Estimated by a model fitted to DFT

BaI2(101)/triclinic HfZrO4(101) [baddeleyite (-101)] interface by ML-predicted r2SCAN+rVV10 → work of separation (WoS) 0.79 J/m2
Ag(111)/TmAu(111) interface by ML-predicted r2SCAN+rVV10 → work of separation (WoS) 2.2 J/m2
I-42d ZnSnP2(110) on Fm-3m CaSe(100) by ML-predicted r2SCAN+rVV10 → work of separation (WoS) 0.41 J/m2
Mg(0001)/IrSb3(110) interface by ML-predicted r2SCAN+rVV10 (remark: this method failed a lab check: work of separation) → work of separation (WoS) 1.69 J/m2
YAg(100)/Zr3GeO8(001) interface by ML-predicted r2SCAN+rVV10 (remark: this method failed a lab check: work of separation) → work of separation (WoS) 3.97 J/m2
P63/mmc Ta4AlC3(0001) on Pnma YAlO3(110) by ML-predicted r2SCAN+rVV10 (remark: this method failed a lab check: work of separation) → work of separation (WoS) 1.97 J/m2
Ag3PSe4(010)/AgAlSe2(101) interface by ML-predicted r2SCAN+rVV10 → work of separation (WoS) 0.37 J/m2
YN(100)/Na2PtO2(011) interface by ML-predicted r2SCAN+rVV10 → work of separation (WoS) 0.48 J/m2
Ru5Si3(010)/NdPt2(110) interface by ML-predicted r2SCAN+rVV10 → work of separation (WoS) 4.01 J/m2
Al(111)/LiTl(110) interface by ML-predicted r2SCAN+rVV10 → work of separation (WoS) 1.26 J/m2
Pm-3m CoGa(110) on P63/mmc Hf(0001) by ML-predicted r2SCAN+rVV10 → work of separation (WoS) 4.15 J/m2
Ta2B(101)/FePd(101) interface by ML-predicted r2SCAN+rVV10 → work of separation (WoS) 4.14 J/m2